A fitted model's guesses for known or invented materials (not first-principles results):

ScZrRhSi$_2$ in C2/m; ML-DFT (r2SCAN); imaginary part of the dielectric constant due to interband transitions at 1.25 eV 23.0
La$_2$ZnGa$_3$Ge$_9$Rh$_3$ in P3m1; ML-DFT (r2SCAN); imaginary part of the dielectric constant due to interband transitions at 1.25 eV 27.6
Zr$_3$CoIr in C2/m; ML-DFT (r2SCAN); imaginary part of the dielectric constant due to interband transitions at 1.25 eV 34.3
Mg$_9$Ag$_3$Mo$_2$Pd$_4$ in Fmmm; ML-DFT (r2SCAN); imaginary part of the dielectric constant due to interband transitions at 1.25 eV 33.4
Ag$_2$Au$_2$Cu$_5$ in C2/m; ML-DFT (r2SCAN); imaginary part of the dielectric constant due to interband transitions at 1.25 eV 8.3
CuAg3S8 in P3m1; ML-DFT (r2SCAN); imaginary part of the dielectric constant due to interband transitions at 1.25 eV 6.6
LiCa$_2$HoZn$_5$ in I4/mmm; ML-DFT (r2SCAN); imaginary part of the dielectric constant due to interband transitions at 1.25 eV 18.6
BaAg$_4$ in I4/m; ML-DFT (r2SCAN); imaginary part of the dielectric constant due to interband transitions at 1.25 eV 25.6
LiHf$_3$Ti$_{26}$Ga$_6$ in Immm; ML-DFT (r2SCAN); imaginary part of the dielectric constant due to interband transitions at 1.25 eV 37.0
Y$_5$Pd$_2$In in C2/m; ML-DFT (r2SCAN); imaginary part of the dielectric constant due to interband transitions at 1.25 eV 29.2
Zn$_8$Bi$_2$Sb in I$\bar{4}$; ML-DFT (r2SCAN); imaginary part of the dielectric constant due to interband transitions at 1.25 eV 46.8
MgZrFeRu in F$\bar{4}$3m; ML-DFT (r2SCAN); imaginary part of the dielectric constant due to interband transitions at 1.25 eV 28.3
TlNa$_4$S$_2$ in R$\bar{3}$m; ML-DFT (r2SCAN); imaginary part of the dielectric constant due to interband transitions at 1.25 eV 3.25
HfPd$_2$Si$_2$ in I4/mmm; ML-DFT (r2SCAN); imaginary part of the dielectric constant due to interband transitions at 1.25 eV 20.3
La$_2$Pd$_4$AuFe$_3$ in P$\bar{4}$m2; ML-DFT (r2SCAN); imaginary part of the dielectric constant due to interband transitions at 1.25 eV 28.4
Sc6GaS4 in Cmcm; ML-DFT (r2SCAN); imaginary part of the dielectric constant due to interband transitions at 1.25 eV 23.1
LaLiSbO in P4/nmm; ML-DFT (r2SCAN); imaginary part of the dielectric constant due to interband transitions at 1.25 eV 1.04
Au8Ga3 in C2/m; ML-DFT (r2SCAN); imaginary part of the dielectric constant due to interband transitions at 1.25 eV 36.4
YNi$_2$Li$_4$ in I4/mmm; ML-DFT (r2SCAN); imaginary part of the dielectric constant due to interband transitions at 1.25 eV 24.4
Ba5La4Th6Ir5 in R-3m; ML-DFT (r2SCAN); imaginary part of the dielectric constant due to interband transitions at 1.25 eV 24.2
V$_2$NiSe$_6$ in C2/m; ML-r2SCAN+rVV10; imaginary part of the dielectric constant due to interband transitions at 1.25 eV 11.7
La$_2$Al$_7$In in P$\bar{4}$m2; ML-DFT (r2SCAN); imaginary part of the dielectric constant due to interband transitions at 1.25 eV 35.1
Pb3SbTe2 in Immm; ML-r2SCAN+rVV10; imaginary part of the dielectric constant due to interband transitions at 1.25 eV 28.6
Hf2Ni3AuAl2 in P3m1; ML-DFT (r2SCAN); imaginary part of the dielectric constant due to interband transitions at 1.25 eV 18.9